crystal, symmetry, case, functional, adsorption energy of CO by r2SCAN [eV]
CoMn₃P₄O₁₆, Pm, (031) surface plane, ML-r²SCAN, -0.79